Output of a DFT surrogate for known or invented materials (not simulated directly).

monoclinic PtBi4TiO10 (space group #15) was studied in ML-r²SCAN, where its static permittivity equals 55.3.

Cs2Te (space group Pnma) was studied in ML-r²SCAN, where its static permittivity equals 8.8.

Ga2V2S5 (space group P-3m1) was studied in ML-r²SCAN, where its static permittivity equals 10.0.

Within ML-HSEsol, triclinic AsLuO4 (space group #2) is found to have a static permittivity of 10.4.